Surrogate-model predictions

ML-predicted HSE06 run on alpha-quartz SiO2, Br-for-O substitution complexed with a P-for-Si substitution (Br_{O}–P_{Si}) finished: binding energy for neutral defects (positive means attraction) = 3.68 eV
ML-estimated HSE06 run on 3C-SiC, vanadium-for-C substitution complexed with a vacancy on the C sublattice (remark: shallow levels aren't counted) finished: charge-state transition level (+1/+2) referenced to the VBM = 1.17 eV
ML-predicted HSE06 run on m-HfO2, Li-for-Hf substitution complexed with N in an interstitial position (Li_{Hf}–N_{i}) finished: binding energy for EF at the CBM (positive means attraction) = -1.32 eV
ML-estimated HSE06 run on α-Al2O3 (space group R-3c), As on Al's site next to interstitial Al finished: binding energy for EF at the VBM (positive means attraction) = -2.12 eV